Calculated results with some random noise added

Compound	Space group	System	Theory	Remark	Result
monoclinic ZrO2	-	complex of an yttrium-for-zirconium substitution and an yttrium-for-zirconium substitution (Y_Zr–Y_Zr)	approximate hybrid DFT (HSE06)	-	binding energy (positive if they attract) (between neutral defects) 1.19 eV
hexagonal La2O3	P-3m1	Hf on La's site next to a vacancy of La	approximate hybrid DFT (HSE06)	a level of Hf_La(0) may be missing	binding energy (positive if they attract) (Hf_La(0) + v_La(-3) → Hf_La–v_La(-3)) 0.37 eV
C	Fd-3m, #227	carbon-vacancy-assisted migration of carbon-site boron, diamond-cubic, -2 charge state, unpaired electrons: 1	approximate DFT (r2SCAN)	-	migration barrier (in all three dimensions) 3.19 eV
HfO2	Pca21	Ta on Hf's site next to Y on Hf's site	approximate hybrid DFT (HSE06)	some electrons of Ta_Hf–Y_Hf(-4) may be the host's own; some electrons of Ta_Hf(-3) may be the host's own	binding energy (positive if they attract) (Ta_Hf(-3) + Y_Hf(-1) → Ta_Hf–Y_Hf(-4)) -0.39 eV
4H-SiC	-	complex of a chlorine-for-carbon substitution and a nitrogen-for-carbon substitution (Cl_C–N_C)	approximate hybrid DFT (HSE06)	-	transition level above valence band (0/-1) 3.84 eV
wurtzite AlN	P63mc	Hf on Al's site next to interstitial N	approximate hybrid DFT (HSE06)	-	transition level below conduction band (+1/0) 3.61 eV
diamond-cubic Ge	-	complex of aluminum on a lattice site and an interstitial oxygen atom (Al_Ge–O_i)	approximate hybrid DFT (HSE06)	-	binding energy (positive if they attract) (Fermi level at the valence band's top) 0.74 eV
zinc-blende SiGe	-	complex of a boron-for-silicon substitution and an interstitial fluorine atom (B_Si–F_i), ordered mixed crystal	approximate hybrid DFT (HSE06)	B_Si–F_i(0) can rearrange into a lower defect; B_Si–F_i can rearrange into a lower defect	transition level above valence band (0/-2) 1.14 eV